ML-r²SCAN predicts that Sc₈Te in P6̄2m has an orientation-averaged linear expansion coefficient α(300 K) of 11.6 ppm/°C. ML-r²SCAN predicts that BaY₂Be₂Cr₄GeC₂ in R3̄m has an orientation-averaged linear expansion coefficient α(300 K) of 9.2 ppm/°C. ML-r²SCAN, quasi-harmonic to first order predicts that Li2ZnSiTe4 in P-4 has an α_V/3 at 300 K (r2SCAN) of 11.8 ppm/°C. ML-r²SCAN, quasi-harmonic to first order gives Gd₂MgO₄ in P2₁/m an α_V/3 at 300 K (r2SCAN) of 9.6 ppm/°C. ML-r²SCAN, quasi-harmonic to first order gives Ca₂NiPdZn in Imm2 an α_V/3 at 300 K (r2SCAN) of 15.2 ppm/°C. ML-r²SCAN, quasi-harmonic to first order gives CuZn₄S₅ in R3m an α_V/3 at 300 K (r2SCAN) of 7.8 ppm/°C. ML-r²SCAN, quasi-harmonic to first order gives Ta3U in Pm-3n an α_V/3 at 300 K (r2SCAN) of 5.9 ppm/°C. ML-r²SCAN, quasi-harmonic to first order gives ScTiCo₄ in F4̄3m an α_V/3 at 300 K (r2SCAN) of 11.2 ppm/°C. ML-r²SCAN, quasi-harmonic to first order gives SrHf(BO₃)₂ in R3̄ an α_V/3 at 300 K (r2SCAN) of 4.8 ppm/°C. ML-r²SCAN, quasi-harmonic to first order gives germanium ditelluride in Pa3̄ an α_V/3 at 300 K (r2SCAN) of 18.4 ppm/°C. ML-r²SCAN gives calcium orthogermanate in P2₁/c an orientation-averaged linear expansion coefficient α(300 K) of 11.4 ppm/°C. ML-r²SCAN gives ZrSi2-type hafnium digermanide an orientation-averaged linear expansion coefficient α(300 K) of 10.4 ppm/°C. ML-r²SCAN, quasi-harmonic to first order gives Al₆Te₂Se₂S₄O in P2/m an α_V/3 at 300 K (r2SCAN) of 9.6 ppm/°C. ML-r²SCAN, quasi-harmonic to first order predicts that Cu₂Ge₃O₈ in P4₃32 has an α_V/3 at 300 K (r2SCAN) of 6.5 ppm/°C. ML-r²SCAN+rVV10, quasi-harmonic to first order predicts that Y5Sn14Te36Ir3Pb16 in P2/m has an α_V/3 at 300 K (r2SCAN) of 14.8 ppm/°C. ML-r²SCAN, quasi-harmonic to first order predicts that Sr₂TiTe₄ in I4/mmm has an α_V/3 at 300 K (r2SCAN) of 18.8 ppm/°C. ML-r²SCAN predicts that Ir2V in I4/mcm has an orientation-averaged linear expansion coefficient α(300 K) of 7.3 ppm/°C. ML-r²SCAN gives K3AuS2 in P21/c an orientation-averaged linear expansion coefficient α(300 K) of 24.8 ppm/°C. ML-r²SCAN, quasi-harmonic to first order predicts that Y₄BiSe₄ in I4/m has an α_V/3 at 300 K (r2SCAN) of 11.8 ppm/°C. ML-r²SCAN predicts that Ti₇Si₁₂Ge₂ in F4̄3m has an orientation-averaged linear expansion coefficient α(300 K) of 9.7 ppm/°C. ML-r²SCAN, quasi-harmonic to first order gives TlSbTe₃ in Pm3̄m an α_V/3 at 300 K (r2SCAN) of 22.2 ppm/°C. ML-r²SCAN predicts that La₂ZnS₄ in P2₁/m has an orientation-averaged linear expansion coefficient α(300 K) of 13.5 ppm/°C. ML-r²SCAN, quasi-harmonic to first order gives HgCu₃Ti₄O₁₂ in Im3̄ an α_V/3 at 300 K (r2SCAN) of 11.1 ppm/°C. ML-r²SCAN predicts that Ca4InGe in C2/c has an orientation-averaged linear expansion coefficient α(300 K) of 17.3 ppm/°C. ML-r²SCAN gives La₂Ga₃Si in P6̄m2 an orientation-averaged linear expansion coefficient α(300 K) of 11.9 ppm/°C. ML-r²SCAN+rVV10, quasi-harmonic to first order predicts that hafnium diantimonide in Pnnm has an α_V/3 at 300 K (r2SCAN) of 9.5 ppm/°C. ML-r²SCAN, quasi-harmonic to first order gives Al₉Zn₄Ni₃ in R3 an α_V/3 at 300 K (r2SCAN) of 13.7 ppm/°C. ML-r²SCAN gives Ce4Rh12Si in Im-3m an orientation-averaged linear expansion coefficient α(300 K) of 10.1 ppm/°C. ML-r²SCAN, quasi-harmonic to first order predicts that Na₂Hf₄CN₂ in P4/mmm has an α_V/3 at 300 K (r2SCAN) of 10.6 ppm/°C. ML-r²SCAN, quasi-harmonic to first order gives NbCr₂Si₆ in C222 an α_V/3 at 300 K (r2SCAN) of 8.0 ppm/°C. ML-r²SCAN gives Sc4CoGe8 in Pmm2 an orientation-averaged linear expansion coefficient α(300 K) of 13.0 ppm/°C. ML-r²SCAN+rVV10 predicts that MgAl₆SiAs₈ in P4̄2₁m has an orientation-averaged linear expansion coefficient α(300 K) of 4.3 ppm/°C.